Machine-learning estimates, not calculations

Formula	Case	Theory	Remark	(-/0) acceptor level above the valence band [eV]
beta-SiC	N incorporated on the Si sublattice next to Be incorporated on the Si sublattice	surrogate HSE	shallow levels aren't counted	0.84